Predictions of a model fitted to DFT for possibly hypothetical materials (not simulated directly):

When SrThCoO4 in Aem2 is calculated with ML-r²SCAN+U, the mean electron mass is 1.15 m_e.